formula, symmetry, functional, reflectivity for light of wavelength 650 nm [%]
Y2CuZn, "P4/mmm, tetragonal", ML-r2SCAN meta-GGA, 49.0